Values estimated by a neural network for materials that may not exist:

With ML-HSE06 with spin–orbit coupling, we obtain for the Zn0.8125Cd0.1875S0.1875Se0.8125/Al0.4375In0.5625P interface on GaAs(110) (remark: this method failed a lab check) a CBO (In0.5625Al0.4375P relative to Zn0.8125Cd0.1875S0.1875Se0.8125) of 0.25 eV.

With ML-HSE06 with spin–orbit coupling, we obtain for the Ge0.78125Si0.21875/ZnTe0.0625Se0.9375 interface on Si0.5Ge0.5(001) (remark: this method failed a lab check) a CBO (ZnSe0.9375Te0.0625 relative to Si0.21875Ge0.78125) of -0.03 eV.

Calculations on CdS0.625Te0.375/In0.125Ga0.875Sb on In0.125Al0.875Sb(001) with ML-HSE06 with spin–orbit coupling (remark: this method failed a lab check) yield a CBO (In0.125Ga0.875Sb relative to CdS0.625Te0.375) of 0.23 eV.

With ML-HSE06 with spin–orbit coupling, we obtain for the Ga0.0625In0.9375As/GaSb0.9375As0.0625 interface on InAs(001) (remark: this method failed a lab check) a CBO (GaAs0.0625Sb0.9375 relative to In0.9375Ga0.0625As) of 0.82 eV.

With ML-HSE06 with spin–orbit coupling, we obtain for GaP0.25Sb0.75/In0.0625Al0.125Ga0.8125As on Ge(110) (remark: this method failed a lab check) a CBO (In0.0625Al0.125Ga0.8125As relative to GaP0.25Sb0.75) of 0.05 eV.

With ML-HSE06 with spin–orbit coupling, we obtain for the Ga0.8125In0.1875As/In0.25Al0.75As0.5625Sb0.4375 interface on InP(001) (remark: this method failed a lab check) a CBO (In0.25Al0.75As0.5625Sb0.4375 relative to In0.1875Ga0.8125As) of 0.88 eV.

Calculations on the Mg0.0625Cd0.9375Se/MgSe interface on In0.5Ga0.5P(001) with ML-HSE06 with spin–orbit coupling (remark: this method failed a lab check) yield a CBO (MgSe relative to Cd0.9375Mg0.0625Se) of 1.18 eV.

With ML-HSE06 with spin–orbit coupling, we obtain for In0.375Ga0.625As0.4375P0.5625/In0.125Ga0.875As0.75Sb0.25 on GaSb(001) (remark: this method failed a lab check) a CBO (In0.125Ga0.875As0.75Sb0.25 relative to In0.375Ga0.625As0.4375P0.5625) of -0.08 eV.

Calculations on Ge/Si0.78125Ge0.1875Sn0.03125 on Ge(001) with ML-HSE06 with spin–orbit coupling (remark: this method failed a lab check) yield a CBO (Si0.78125Ge0.1875Sn0.03125 relative to Ge) of -0.56 eV.

With ML-HSE06 with spin–orbit coupling, we obtain for the In0.3125Ga0.6875As0.0625Sb0.9375/InP interface on GaSb(001) (remark: this method failed a lab check) a CBO (InP relative to In0.3125Ga0.6875As0.0625Sb0.9375) of -0.25 eV.

With ML-HSE06 with spin–orbit coupling, we obtain for the GaSb/Al0.5625Ga0.4375As0.4375Sb0.5625 interface on AlSb(001) (remark: this method failed a lab check) a CBO (Al0.5625Ga0.4375As0.4375Sb0.5625 relative to GaSb) of 0.16 eV.

Calculations on In0.8125Ga0.1875As/In0.9375Al0.0625As0.5P0.5 on GaAs(001) with ML-HSE06 with spin–orbit coupling (remark: this method failed a lab check) yield a CBO (In0.9375Al0.0625As0.5P0.5 relative to In0.8125Ga0.1875As) of 0.28 eV.

Calculations on the AlSb0.75As0.25/Al0.75In0.25Sb interface on InP0.5625Sb0.4375(110) with ML-HSE06 with spin–orbit coupling (remark: this method failed a lab check) yield a CBO (In0.25Al0.75Sb relative to AlAs0.25Sb0.75) of 0.11 eV.

Calculations on the In0.75Ga0.25As0.4375P0.5625/In0.1875Al0.8125As0.5Sb0.5 interface on InP(001) with ML-HSE06 with spin–orbit coupling (remark: this method failed a lab check) yield a CBO (In0.1875Al0.8125As0.5Sb0.5 relative to In0.75Ga0.25As0.4375P0.5625) of 0.81 eV.

Calculations on the Mg0.5Hg0.5S/GaAs interface on GaAs(001) with ML-HSE06 with spin–orbit coupling (remark: this method failed a lab check) yield a CBO (GaAs relative to Hg0.5Mg0.5S) of 0.62 eV.

With ML-HSE06 with spin–orbit coupling, we obtain for the Ge0.53125Si0.46875/Ge0.84375Si0.15625 interface on Si0.75Ge0.25(001) (remark: this method failed a lab check) a CBO (Si0.15625Ge0.84375 relative to Si0.46875Ge0.53125) of 0.13 eV.